Surrogate-model predictions

Task: estimate the surrogate r2SCAN+rVV10 result for the R-3m KLaO2(10-14)/F-43m InP(100) interface.
Answer: work of separation W_sep 0.77 J/m2

Task: estimate the surrogate r2SCAN+rVV10 result for P21/m TaSe3(001) on Pm-3m CsPbF3(100) (remark: this method failed a lab check: work of separation).
Answer: work of separation W_sep 0.43 J/m2

Task: estimate the surrogate r2SCAN+rVV10 result for a CoAl(110)/Sc-terminated ScB2(0001) stack (remark: this method has passed no lab check, and failed one on pairs that react).
Answer: work of separation W_sep 3.68 J/m2

Task: estimate the surrogate r2SCAN+rVV10 result for the Fm-3m Ir(100)/Pm-3n Nb3Au(110) interface.
Answer: work of separation W_sep 6.17 J/m2

Task: estimate the surrogate r2SCAN+rVV10 result for the Pnma Ni2Ge(100)/Pnma Ni2Si(001) interface.
Answer: work of separation W_sep 3.63 J/m2

Task: estimate the surrogate r2SCAN+rVV10 result for the P-3m1 Sc2C(0001)/R-3m CuAlO2(11-20) interface (remark: this method failed a lab check: work of separation).
Answer: work of separation W_sep 2.18 J/m2

Task: estimate the surrogate r2SCAN+rVV10 result for the I-4 Zr3Te(100)/Fm-3m RbF(100) interface (remark: this method failed a lab check: work of separation).
Answer: work of separation W_sep 0.79 J/m2

Q: What does surrogate r2SCAN+rVV10 give for Fm-3m Ni(110) on I4/mmm VNi3(101)?
A: The work of separation W_sep is 5.5 J/m2.